At the ML-RPBE level, the (110) Gd3InO6 surface (Cmc2_1) shows a ΔE_N (RPBE) of 2.31 eV. According to ML-r2SCAN+U, CuMg4O5 (C2) (remark: without LO-TO splitting) has an ω_max(Γ) of 591 cm^-1.